Approximate values from a learned model (not first-principles results):

crystal & symmetry & functional & modulus of rigidity (G) [GPa] \\
\hline
As5 O12 Sc3 & Cm & ML-r²SCAN & 35.7 \\
Al1 Be1 Cu1 Mg1 S4 & Pc & ML-r²SCAN & 35.2 \\
Ti25TeO53 & C2 & ML-r²SCAN+U & 71 \\
Sr7Mn3SnO15 & P41 & ML-r²SCAN+U & 68 \\
Ba4Al2Bi2Se3 & R3m & ML-r²SCAN & 19.8 \\
Pd1 Tl1 Y1 & P$\bar{6}$2m & ML-r²SCAN & 30.4 \\
Cu3 Pt2 Zr1 & P$\bar{3}$m1 & ML-r²SCAN & 41.6 \\
Co2 O18 V2 W3 & P$\bar{1}$ & ML-r²SCAN+U+rVV10 & 38.4 \\
Pd4TlTh2O3 & I4/mmm & ML-r²SCAN & 36.7 \\
ZrSc7ZnPd14 & R3 & ML-r²SCAN & 30.9 \\
Fe1 Os1 Te4 & P2/m & ML-r²SCAN & 72 \\
Ca1 Cu1 Sr2 & Pnma & ML-r²SCAN & 9.5 \\